La3PdO6 [R-3, #148], vanadium-on-Pd substitution
functional: ML-HSE06
remark: further charges may be stable
acceptor level (0/-) above E_v: 2.26 eV

Ga7AlSb8 [F-43m, #216], C-on-Sb substitution (CSb)
functional: ML-HSE06
remark: further charges may be stable
acceptor level (0/-) above E_v: 0.02 eV

CaMg2Sb2 [P-3m1], Te on Sb's site
functional: ML-HSE06
remark: further charges may be stable
acceptor level (0/-) above E_v: 1.60 eV

Cu2InAlTe4 [I-42m, #121], Mn-on-In substitution (MnIn)
functional: ML-HSE06
remark: further charges may be stable
acceptor level (0/-) above E_v: 0.05 eV

CdGa2GeAs4 [I-42m, #121], Ni-on-Ge substitution (NiGe)
functional: ML-HSE06
remark: further charges may be stable
acceptor level (0/-) above E_v: 0.16 eV

Ag2CO3 [P21/m], N on O's site
functional: ML-r2SCAN with HSE06 band edges
remark: further charges may be stable
acceptor level (0/-) above E_v: 1.10 eV

Sr6Mg3Cd2Bi3Sb5As2 [Cmc21, #36], vanadium-on-Mg substitution
functional: ML-HSE06
remark: further charges may be stable
acceptor level (0/-) above E_v: 0.83 eV

Na4OIBr [I4mm], I on Na's site
functional: ML-r2SCAN with HSE06 band edges
remark: further charges may be stable
acceptor level (0/-) above E_v: 2.11 eV